Estimated by a model fitted to DFT

Q: What does ML-r2SCAN+rVV10 give for the cubic Ir(110)/cubic YIr2(110) interface?
A: The work of separation is 5.91 J/m².

Q: What does ML-r2SCAN+rVV10 give for the cubic LaRh2(100)/cubic MgAu(100) interface?
A: The work of separation is 2.51 J/m².

Q: What does ML-r2SCAN+rVV10 give for the CrB-type NiB(010)/cubic LaSb(100) interface?
A: The work of separation is 1.71 J/m².

Q: What does ML-r2SCAN+rVV10 give for the cubic YH2(111)/orthorhombic PdSi(111) interface?
A: The work of separation is 1.96 J/m².

Q: What does ML-r2SCAN+rVV10 give for the tetragonal BaSe3(001)/tetragonal SrO2(001) interface?
A: The work of separation is 0.26 J/m².

Task: estimate the ML-r2SCAN+rVV10 result for the orthorhombic ZrGe2(010)/hexagonal ZrNi3(10-11) interface.
Answer: work of separation 4.31 J/m²

Q: What does ML-r2SCAN+rVV10 give for the B2 YAg(110)/orthorhombic Ge2ON2(110) interface (remark: this method failed a lab check: work of separation)?
A: The work of separation is 3.22 J/m².

Q: What does ML-r2SCAN+rVV10 give for the cubic GeTe(100)/orthorhombic OsP2(101) interface?
A: The work of separation is 1.73 J/m².